Neither calculated nor measured, every value below is a machine-learned model's estimate of what the named method would find. Some random noise has been added.

Note that the surrogate HSE06 binding energy of the complex for neutral defects (positive if bound) for C on O's site next to interstitial Pd in bixbyite In2O3 (Ia-3) is 2.31 eV.
For reference, the surrogate HSE06 binding energy (positive if they attract) (between neutral defects) for the silicon–palladium complex (Si(C)–Pd(i)) in cubic diamond (carbon) is 0.3 eV.
For interstitial Ag next to interstitial Fe in ceria (CeO2) (Fm-3m), the E_bind for neutral pair from neutral constituents (positive means attraction) expected from surrogate HSE06 is about 1.2 eV.
Density functional theory with surrogate HSE06 puts the complex binding energy for neutral defects (energy cost of separating the pair) for the Co$_{\mathrm{i}}$–Cl$_{\mathrm{i}}$ pair in zinc-blende silicon carbide at 2.0 eV.
When Br substituting for O next to a Zn interstitial defect in rutile SnO₂ (P4₂/mnm) is treated with surrogate HSE06, the pair binding energy (> 0 is attractive) for neutral pair from neutral constituents is about -0.4 eV.
In the surrogate HSE06 description of N replacing O neighboring Bi replacing O in Cu2O (Pn-3m, no. 224), the binding energy (positive if they attract) (between neutral defects) is about 0.2 eV.
The surrogate HSE06 functional places the complex binding energy (sum of the two neutral formation energies minus that of the neutral pair) for an adsorbed C atom as a nearest neighbour of Mn on the W sublattice in 1L WS2 at about 1.2 eV.
Our surrogate HSE06 estimate of the pairing energy for neutral defects (isolated defects minus complex) for a Ta–vacancy defect pair (Ta_i–v_O) in θ-Al2O3 (C2/m) is 3.6 eV.
For a defect pair of a substitutional arsenic impurity at the strontium site and a substitutional lithium impurity at the titanium site in tetragonal strontium titanium trioxide, the binding energy (energy cost of separating the pair) for neutral pair from neutral constituents expected from surrogate HSE06 is 4.75 eV.
What does surrogate HSE06 give for the binding energy (positive if they attract) (between neutral defects) of interstitial O next to interstitial Ta in CuAu-I ordered InGaAs2 (P-4m2, an ordered alloy)? about 1.74 eV.
[surrogate HSE06] The binding energy of the complex for neutral pair from neutral constituents (energy released on pairing) for a pair made of an yttrium dopant on an aluminum site and a chlorine dopant on an oxygen site in alpha-alumina is about 0.9 eV.
For the Mn interstitial next to Au at the Ti position in tetragonal SrTiO₃ (I4/mcm), surrogate HSE06 gives the complex binding energy (isolated defects minus complex) for neutral defects as 5.3 eV.
Property: binding energy (positive if they attract) (between neutral defects); system: the V_Si-Pd_Zr associate in zircon (O4SiZr); surrogate HSE06 value: 2.3 eV.
At the surrogate HSE06 level, the binding energy (positive if they attract) (between neutral defects) for a complex of S incorporated on the O sublattice and vanadium incorporated on the Y sublattice in cubic Y2O3 (Ia-3) is about 0.5 eV.
Q: What is the surrogate HSE06 association energy (energy cost of separating the pair) for neutral defects for the Sn_Zr-W_i complex in monoclinic ZrO2? A: 0.94 eV.
Within the surrogate HSE06 approximation, the Eb (neutral defects, isolated defects minus complex) for a nearest-neighbor O_i–Re_B pair in h-boron nitride takes the value 2.7 eV.
